These calculated values have been blurred a little, so none is exact.

We report the approximate HSE06 hybrid DFT transition level (0/+2) above Ev for the P–F complex (P_Si–F_i) in 4H-CSi as -0.28 eV.
Using approximate r2SCAN meta-GGA, we find that the binding energy of the solute-vacancy pair (positive when bound) for Ga migration by the vacancy mechanism in W (Im-3m, bcc, on W's site, paired with a vacancy of W) is 0.38 eV.
Q: What is the approximate r2SCAN meta-GGA migration barrier in all three dimensions for Sb diffusing interstitially in bixbyite O3Y2 (Ia-3, net charge +5) (remark: r2SCAN's barrier changed by -0.42 eV from the smaller supercell to the larger, so it may not be converged in the cell's size; In r2SCAN a form with the displaced host atom further from the guest, or the host further rearranged, lies up to 0.3 eV below the lowest compact form)? A: 1.78 eV.
The short answer is that the approximate r2SCAN meta-GGA [0 0 1] migration barrier for B migration by the interstitial mechanism in Ru (P63/mmc, hcp) is 1.94 eV.
Checked the approximate r2SCAN meta-GGA activation energy for diffusion for vacancy-assisted diffusion of substitutional Re on W sites in bcc W (Im-3m) (remark: The final single points moved r2SCAN's barrier by +0.27 eV, so it depends on the k-points, or on which electronic state a run finds) and got about 5.3 eV.
The entry for the GaP/Si(001) heterojunction with Be replacing an interfacial Si atom (2D concentration of 0.84×10¹⁴ atoms per cm²) records the approximate r2SCAN meta-GGA interfacial segregation energy (Si bulk reference) as -1.4 eV.
The approximate r2SCAN meta-GGA value of the max. ETS over solute jumps for vacancy-assisted diffusion of substitutional N on O sites in α-quartz O2Si (P3_221, singly positive) (remark: r2SCAN's barrier changed by -0.33 eV from the smaller supercell to the larger, so it may not be converged in the cell's size; In r2SCAN a form with the empty site further from the guest, or the host further rearranged, lies up to 1.1 eV below the lowest compact form; The r2SCAN search in 72 sites also met a path whose top is at only about 3.4 eV) is 4.3 eV.
The approximate r2SCAN (VASP, unrelaxed) prediction for the segregation energy with respect to a bulk site of As for Ge in plane 1 (site 3, with 2 Ti and 3 Ge as neighbours) at a contact of amorphous Ti0.50Ge0.50 on Ge, sample 1 is -0.8 eV.
The approximate HSE06 hybrid DFT number for the max. ETS over solute jumps of vacancy-assisted diffusion of substitutional Sc on Ca sites in fluorite-type CaF2 (Fm-3m, singly negative) is 2.10 eV.
The interfacial segregation energy relative to bulk Si0.5Ge0.5 that approximate HSE06 hybrid DFT assigns to a substitutional Se impurity (Ge or Si site) at the Si0.5Ge0.5-on-Si(111) interface (2D concentration of 1.95×10¹⁴ atoms per cm²) (remark: the alloy is an ordered stand-in) is about 0.0 eV.
The approximate HSE06 hybrid DFT transition level (-2/+1) below Ec for B on Si's site next to B on Si's site in HfSiO4 (I41/amd) (remark: the host may rearrange around B_Si–B_Si(+1); a lower state of B_Si–B_Si(+1) may be missing) is about 5.39 eV.
